## largely disordered IrTi on amorphous Al2O3
ML-r2SCAN results
remark: a learned potential made the glass
W_sep (unrelaxed): 3.75 J m-2

## Ta2GaC(0001)/LaYO3(001)
ML-r2SCAN+rVV10 with HSE06 band edges results
remark: this method failed a lab check
ΦBn: 2.04 eV